| Crystal | Symmetry | Functional | Result |
|---|---|---|---|
| MnTe2Se | P21/m | ML-r2SCAN+rVV10 | Drude plasma energy ħΩ_p 3.69 eV |
| solid solution of mercury in copper at a temperature of 750 K | - | ML-r2SCAN | free energy of solute segregation to grain boundaries -0.52 eV |